Surrogate-model predictions

When the first-neighbour pair formed by the V_Si defect and the H interstitial in quartz (SiO2) [P3221] is calculated with ML-predicted HSE06, the binding energy when E_F lies at mid-gap is 3.93 eV. We ran surrogate HSE06 on Ga substituting for Si as a nearest neighbour of one P atom in place of a host Si atom in Si-I and found that its fixed-charge binding energy for Ga_Si(-1) + P_Si(+1) → Ga_Si–P_Si(0) is 0.78 eV. We ran ML-estimated HSE06 on Ca substituting for Mo and a single Ta atom replacing Mo on neighbouring sites in 2H-MoS2 [P63/mmc] and found that its association energy for Ca_Mo(0) + Ta_Mo(-1) → Ca_Mo–Ta_Mo(-1) is 0.24 eV. We ran ML-HSE06 on Cu substituting for Ga and a single Cl interstitial side by side in β-Ga2O3 [C2/m] and found that its binding energy at E_F = mid-gap is 1.26 eV. When the Y_Hf-Zn_Zr complex in HfZrO4 [Pc] (an ordered alloy) is calculated with surrogate HSE06, the binding energy of the -3 complex is -0.17 eV. When the 1NN complex of C occupying one Si site with Ga occupying one C site in 4H-SiC is calculated with ML-HSE06, the binding energy (attraction positive) for C_Si(0) + Ga_C(+1) → C_Si–Ga_C(+1) is 2 eV. We ran surrogate HSE06 on the nearest-neighbour pair of substitutional Sc on the Hf site and the Fe-on-Hf substitution in polar orthorhombic HfO2 and found that its energy lowering upon pairing, Fe_Hf(+1) + Sc_Hf(+1) → Fe_Hf–Sc_Hf(+2) is 0.18 eV. We ran ML-predicted HSE06 on a Cd atom occupying an In site next to Na on the Zn site in InGaZnO4 [P2/m] (an ordered alloy) and found that its binding energy (positive if they attract) (between neutral defects) is 0.27 eV. When the As_N-P_Si complex in β-Si3N4 is calculated with ML-HSE06, the charge-neutral pair binding energy is 1.42 eV. We ran ML-HSE06 on a nearest-neighbor pair of a missing Al atom and substitutional Cu on the Al sublattice in alpha-Al2O3 [R-3c] and found that its charge-conserving binding energy for Cu_Al(-1) + v_Al(0) → Cu_Al–v_Al(-1) is 0.85 eV. When the Sb_Zr-Sc_Zr complex in monoclinic ZrO2 is calculated with ML-estimated HSE06, the binding energy (positive if they attract) (between neutral defects) is 3.55 eV. When In on the Ga site beside substitutional Ag on the Ga sublattice in alpha-GaN is calculated with ML-HSE06, the binding energy (positive if they attract) (between neutral defects) is 0.02 eV. We ran ML-HSE06 on the B-on-Zn substitution with the Mg-on-Zn substitution as its nearest neighbour in wurtzite ZnO and found that its binding energy for all-neutral constituents is 0.04 eV. We ran ML-HSE06 on the I-on-N substitution with the H_i defect as its nearest neighbour in c-BN and found that its fixed-charge binding energy for I_N(+2) + H_i(-1) → I_N–H_i(+1) is 2.74 eV. When Mg occupying one Hf site as a nearest neighbour of Si substituting for Hf in hafnon (HfSiO4) is calculated with estimated HSE06, the fixed-charge binding energy (q = 0) is 1.01 eV. When Si on As's site next to W on Ga's site in cubic GaAs is calculated with ML-predicted HSE06, the binding energy of the complex formed via Si_As(-1) + W_Ga(+1) → Si_As–W_Ga(0) is 0.59 eV.